a-Hf-La-Si-Al-O (cation ratio Hf:La:Si:Al = 56:28:10:6) by ML-r2SCAN+rVV10 (remark: a learned potential made the glass) => Young modulus 113 GPa
Pd₂Pt₂SeO₃ [#115] by ML-DFT-r2SCAN => predicted band-gap energy 0.0 eV
MgSi5GeRu8Au [C2/c] by ML-DFT-r2SCAN => predicted band-gap energy 0.0 eV
La₂YScO [#123] by ML-DFT-r2SCAN => electron-phonon resistivity at 300 K 52 μΩ-cm
LaPdGe₃ [#107] by ML-DFT-r2SCAN => predicted band-gap energy 0.0 eV
cubic ZrC (100)/cubic SrTiO₃ (110) by ML-r2SCAN+rVV10 with HSE06 band edges (remark: this method failed a lab check) => n-type barrier height 0.2 eV
NbNiOs [Cmcm] by ML-r2SCAN+rVV10 => G 104 GPa
hydrogen in molybdenum at 500 K by ML-DFT-r2SCAN => ΔG_seg at grain boundaries -0.9 eV
Ca4V2O9 [P21], Mo on V's site by ML-r2SCAN with HSE06 band edges (remark: further charges may be stable) => transition level ε(+/0) measured from the VBM 3.1 eV
Ba₃Li₃Te₃I₂Br [#12] by ML-r2SCAN+rVV10 => me* 0.5 m_e
Th₁₆VZnBC₁₄ [#189] by ML-DFT-r2SCAN => predicted band-gap energy 0.0 eV
YHf₂WRe₅(110) slab [#63] by ML-DFT-r2SCAN => surface energy 2.8 J/m^2
Ta₂ZnAl₃(011̄2) slab [#166] by ML-DFT-r2SCAN => WF 4.3 eV
BiNbO2(SeO3)2 [Aem2] by ML-r2SCAN+rVV10 and HSE06 => static relative permittivity 27
Hf₆FeZn₅ [#65] by ML-DFT-r2SCAN => electron-phonon resistivity at 300 K 65 μΩ-cm
Ba₃Pd₄In₄ [#71] by ML-DFT-r2SCAN => plasma energy ħω_p 3.4 eV
V3As [Pm-3n], (211) surface by ML-DFT-r2SCAN => WF 3.9 eV
InAlP (In content 87.5%)/GeSn (Sn content 12.5%) heterojunction grown on ZnSe₀.₀₆₂₅Te₀.₉₃₇₅(001) by ML-HSE06 + spin-orbit coupling (remark: this method failed a lab check) => valence band offset Ev(In₀.₈₇₅Al₀.₁₂₅P) − Ev(Ge₀.₈₇₅Sn₀.₁₂₅) -1.0 eV
Pt12ZnSn3 [P4/mmm], (001) surface by ML-DFT-r2SCAN => surface energy 1.7 J/m^2
Ba₂SrIn₂(0001) slab [#164] by an ML model of the study of adsorption in HSE06 (starting from r2SCAN's structures) => ΔE_ads(OH) at the HSE06 level -1.7 eV
I4/mmm SnF4(001) on Fm-3m LaN(100) by ML-r2SCAN+rVV10 (remark: this method failed a lab check) => ideal work of separation 1.1 J/m^2
LiS₂(110) slab [#122], from the bulk band edges by ML-DFT-r2SCAN => VBM depth below vacuum 6.2 eV
amorphous germanium-silicon-antimony (22 at.% Ge, 22 at.% Si and 56 at.% Sb) by an ML model of a learned potential => mass per unit volume 5.2 g/cm³
MgAuAl [#189], migration of the gold vacancy, path: the easiest by ML-r2SCAN on a learned potential's paths => migration barrier 1.9 eV